Estimates, from a fitted model

# ML-estimated volume per atom V₀ [Å³/atom]; ML-estimated linear expansion coefficient [×10⁻⁶ K⁻¹]; ML-estimated elastic modulus [GPa]; ML-estimated enthalpy of formation ΔH_f [eV/atom]; ML-estimated hardness [GPa]
LuSi$_{3}$H$_{18}$Se$_{3}$Cl$_{9}$O$_{18}$ | 13.96 27 27.0 -1.34 1.33
Nb$_{2}$GeS | 16.60 9 199 -0.78 4.87
Ca$_{2}$N$_{3}$Ta | 15.39 9 139 -1.42 8.1
Cu0.52Zn0.48SeO3 | 13.58 14 57 -1.09 3.42
Li$_{2}$MgF$_{4}$ | 10.03 21 92 -3.52 2.39
Cs2KFeF6 | 18.56 23 42.9 -2.93 1.79
KGe2BPH9 | 13.07 31 20.9 -0.11 1.42
TlVH4C2S6 | 17.59 21 22.7 -0.26 1.62
ZrSnV (space group Pnma, orthorhombic) | 19.30 10 156 -0.47 4.91
HoGa3I12 | 41.5 24 15.7 -0.83 0.86
MoAsNCl$_{6}$O | 24.7 29 15.0 -0.79 1.01
Sr$_{3}$SiP$_{2}$Pb$_{3}$O$_{14}$ | 14.62 13 89 -2.58 4.42
Rb2Hg3S4 | 27.5 24 31.8 -0.69 0.85
PdS$_{2}$Cl$_{6}$ | 25.9 30 15.1 -0.43 0.92
SrFBaSbS$_{3}$ | 25.4 17 50 -2.06 1.82
SnH22C16I4N2Cl2 | 13.88 30 10.3 -0.10 1.19
BaZnSn2N4 | 15.75 7.5 145 -0.34 8.7
LuNi | 18.71 14 94 -0.44 3.20
ScSF | 17.34 10 114 -3.09 5.1
K2HfSi2O7 | 13.90 11 117 -3.17 6.5
Zn$_{2}$SMoO$_{7}$ (space group P2$_{1}$, monoclinic) | 13.84 13 54 -1.77 4.33
Cs$_{3}$RbSiO$_{4}$ | 22.6 24 31.5 -2.27 2.20
FePb2F7 | 14.54 17 58 -2.47 1.76
Na$_{13}$Ir$_{21}$Pd$_{6}$ | 16.66 12 157 -0.04 5.2
TbNiB$_{5}$O$_{10}$ | 8.72 7.1 261 -2.76 14.4
Mo$_{6}$N$_{20}$Cl$_{14}$O$_{9}$ | 19.26 28 19.4 -0.46 1.29
Cs$_{2}$As$_{2}$PdCl$_{6}$O$_{18}$ | 17.64 33 20.8 -0.55 1.64
TbH$_{3}$CSO$_{7}$ | 10.64 19 56 -1.85 2.68
LiMgH$_{2}$C$_{3}$O$_{7}$ | 10.07 21 63 -1.68 2.63
GeBH3CNF3 | 11.60 28 17.9 -1.33 1.88
Pr$_{3}$P$_{4}$H$_{3}$Pt$_{3}$S$_{22}$ | 21.6 15 40.2 -0.81 2.27
K$_{3}$ErP$_{2}$O$_{8}$ | 14.62 20 76 -2.94 3.31